At the ML-r2SCAN+rVV10 level, the interface between Ru(0001) and rock salt-type LiF(001) (remark: this method failed a lab check) shows an ideal work of separation (W_sep) of 0.40 J m⁻².

At the ML-r2SCAN+rVV10 level, the interface between Cu(111) and B-terminated aluminium diboride-type AlB2(0001) (remark: this method failed a lab check) shows an ideal work of separation (W_sep) of 3.32 J m⁻².

At the ML-r2SCAN+rVV10 level, the interface between V(110) and rock salt-type BaO(001) (remark: this method failed a lab check) shows an ideal work of separation (W_sep) of 1.45 J m⁻².

According to ML-r2SCAN+rVV10, the interface between Re(0001) and calcium hexaboride-type LaB6(111) (remark: this method failed a lab check) has an ideal work of separation (W_sep) of 2.95 J m⁻².